Approximate values from a learned model.

With ML-r2SCAN, we obtain for a neutral Ni vacancy in Ni3Ga7 (Im-3m) (Ni-rich) a total magnetic moment change ΔM of 0.00 Bohr magnetons.
With ML-r2SCAN shifted to the HSE06 gap, we obtain for calcium magnesium sulfide (Ca2MgS3) (Immm, orthorhombic) an α_dir(589 nm) of 0.0 per μm.